Estimated by a model fitted to DFT

α-quartz SiO2, nearest-neighbor pair of S substituting for O and Li on the Si site by ML-estimated HSE06 => pair binding energy (Li_Si(+1) + S_O(+2) → Li_Si–S_O(+3)) 7.92 eV